{"formula": "KLaNi4Si4", "sg": "P4/mmm", "xc": "ML-r2SCAN", "cohesive energy [eV/atom]": 4.7}
{"formula": "ThCr7CoPt35", "sg": "P4/mmm", "xc": "ML-r2SCAN+rVV10", "cohesive energy [eV/atom]": 6.0}
{"formula": "PrWNiO", "sg": "P4/nmm, #129", "xc": "ML-r2SCAN", "cohesive energy [eV/atom]": 6.2}
{"formula": "SrV2ZnO7", "sg": "Imm2", "xc": "ML-r2SCAN", "cohesive energy [eV/atom]": 5.5}
{"formula": "PuTaTl4O4F8", "sg": "Amm2, #38", "xc": "ML-r2SCAN", "cohesive energy [eV/atom]": 4.8}
{"formula": "La4Y6Cr9Fe5Cu6", "sg": "R3, #146", "xc": "ML-r2SCAN", "cohesive energy [eV/atom]": 4.0}
{"formula": "Ru3PtGa4", "sg": "Pmmm, #47", "xc": "ML-r2SCAN", "cohesive energy [eV/atom]": 5.0}
{"formula": "Sr3MgZn28Ag12Au3", "sg": "P4/nmm", "xc": "ML-r2SCAN", "cohesive energy [eV/atom]": 2.1}